{"compound": "BaAu2In", "space_group": "R-3m", "system": "(10-11) surface", "method": "ML-r2SCAN meta-GGA", "surface energy σ [J/m^2]": 0.7}